These calculated values have been blurred a little, so none is exact

crystal	space group	case	functional	remark	result
diamond cubic Si	Fd-3m	As at a Si site next to P substituting for Si	approximate HSE06	-	binding energy (positive if they attract) (between neutral defects) 0.38 eV
cubic Sc2O3	-	scandium vacancy	approximate HSE06	-	0/-3 charge-state transition energy above the VBM 1.87 eV
germanium	-	first-neighbour pair formed by the Al-on-Ge substitution and substitutional Sn on the Ge site	approximate HSE06	-	neutral binding energy 0.26 eV
monoclinic ZrO2	P21/c	one N atom in place of a host O atom and Ta substituting for Zr on neighbouring sites	approximate HSE06	N_O–Ta_Zr(+6) may not be converged	+6/+5 ionization level above the VBM 0.85 eV
β-Ga2O3	C2/m	Li replacing a Ga atom paired with the O vacancy	approximate HSE06	-	pair binding energy (Li_Ga(-1) + v_O(+2) → Li_Ga–v_O(+1)) 1.51 eV
beta-Si3N4	P63/m	Ge on Si's site next to interstitial H	approximate HSE06	-	binding energy (positive if they attract) (Fermi level at mid-gap) 0.33 eV
baddeleyite-type HfO2	-	C occupying one O site adjacent to Nb occupying one Hf site	approximate HSE06	-	neutral-state association energy 2.33 eV
4H-silicon carbide	P63mc, #186	complex formed by the C self-interstitial and a vanadium atom occupying a Si lattice site	approximate HSE06	-	(2+/3+) charge transition level above the VBM 0.82 eV
zinc-blende GaP	-	first-neighbour pair formed by one Si atom in place of a host Ga atom and interstitial H	approximate HSE06	-	binding energy of the complex formed via Si_Ga(+1) + H_i(+1) → Si_Ga–H_i(+2) -0.11 eV
zinc-blende ZnSe	-	Cl_Se-V_Se complex	approximate HSE06	-	association energy for Cl_Se(+1) + v_Se(+2) → Cl_Se–v_Se(+3) -0.53 eV
diamond	-	P on the C sublattice paired with P on the C sublattice at nearest-neighbour distance	approximate HSE06	P_C–P_C(0) has rearranged away from the named sites; the host may rearrange around P_C–P_C(0)	+2/0 charge-state transition energy above the VBM 2.68 eV
BN	F-43m	nearest-neighbor pair of a nitrogen vacancy and beryllium in place of one boron atom	approximate HSE06	-	ε(+2/+1) above the valence band maximum 1.44 eV
Al2O3	R-3c	interstitially diffusing Hf, q = +4, corundum	approximate HSE06	1 of the search's elastic bands or relaxations gave no result, which could hide a lower path	migration enthalpy (in all three dimensions) 4.19 eV
wurtzite ZnO	-	Si on the Zn sublattice and one N atom in place of a host O atom side by side	approximate HSE06	-	Fermi-level-dependent binding energy at the conduction band's bottom 1.4 eV
MgO	Fm-3m	mobile interstitial Zr, q = +2, rock-salt, unpaired electrons: 2	approximate r2SCAN	In r2SCAN a form with the displaced host atom further from the guest, or the host further rearranged, lies up to 0.6 eV below the lowest compact form; If the spin changes on the way, to 0 unpaired electrons, the barrier in r2SCAN could be as low as 0.55 eV; If the spin changes on the way, to 0 unpaired electrons, the barrier in HSE06 could be as low as 0.45 eV	migration barrier (in all three dimensions) 1.57 eV
2H-WSe2	P63/mmc	Cl on the Se site next to N in place of one Se atom	approximate HSE06	-	binding energy (Fermi level at the valence band's top) 0.52 eV
wurtzite AlN	P63mc	nearest-neighbour pair of Li on the Al sublattice and Hf occupying one Al site	approximate HSE06	-	binding energy (positive if they attract) (Hf_Al(+1) + Li_Al(-1) → Hf_Al–Li_Al(0)) 1.12 eV
low quartz (SiO2)	-	Sn on the Si sublattice next to a single Sn atom replacing Si	approximate HSE06	-	E(0/-1) − E_VBM 5.88 eV
GeO2	P42/mnm	mobile interstitial Cl with charge +1, rutile	approximate r2SCAN	-	migration energy (along [0 0 1]) 0.73 eV
wurtzite GaN	-	extra H atom between lattice sites and a single Ga vacancy side by side	approximate HSE06	-	binding energy for v_Ga(-3) + H_i(+1) → v_Ga–H_i(-2) 4.83 eV
zinc-blende InP	-	Ga(In) diffusing via V(In), q = -3	approximate HSE06	-	activation energy for migration (in all three dimensions) 2.21 eV
rhombohedral LaAlO3	R-3c	silicon at an aluminum site next to strontium at a lanthanum site	approximate HSE06	-	transition level for +1/0 relative to the VBM 0.19 eV
sinoite (Si2N2O)	-	complex of a vacant Si site and interstitial H	approximate HSE06	the host may rearrange around v_Si–H_i(-1)	transition level above valence band (-1/-2) 3.57 eV
Hf0.5Zr0.5O2 in hafnia's polar orthorhombic form, with Hf and Zr in alternate (001) planes	-	C on O's site next to Sr on Hf's site	approximate HSE06	-	binding energy (positive if they attract) (C_O(-1) + Sr_Hf(-2) → C_O–Sr_Hf(-3)) 0.19 eV
GaSb	F-43m	F_i carrying total charge -1, zinc-blende	approximate r2SCAN	-	energy barrier for diffusion (excluding formation) (in all three dimensions) 0.87 eV
rutile SnO2	-	Zn on Sn's site next to Zn on Sn's site	approximate HSE06	the host may rearrange around Zn_Sn–Zn_Sn(-2)	binding energy (positive if they attract) (Zn_Sn(-1) + Zn_Sn(-1) → Zn_Sn–Zn_Sn(-2)) 0.8 eV
cuprite Cu2O	-	Mg on Cu's site next to Na on Cu's site	approximate HSE06	the host may rearrange around Mg_Cu–Na_Cu(0)	binding energy with pair and constituents neutral 0.47 eV
HfSiO4	I41/amd	substitutional P on the Si site and N on the O sublattice side by side	approximate HSE06	-	0/-2 thermodynamic level (from VBM) 6.27 eV
ZrSiO4	I41/amd	migration of interstitial Ge, zircon-type, charge 0	approximate r2SCAN	-	migration barrier (along [0 0 1]) 0.1 eV
wurtzite BeO	-	vacancy left by a missing O atom with the O vacancy as its nearest neighbour	approximate HSE06	v_O–v_O(+4) may not be converged	pair binding energy (v_O(+2) + v_O(+2) → v_O–v_O(+4)) -2.53 eV
zinc-blende ZnTe	-	nearest-neighbour pair of an empty Zn lattice site and the V_Zn defect	approximate HSE06	v_Zn–v_Zn can rearrange into a lower defect	binding energy with the Fermi level at the conduction band's bottom -1.31 eV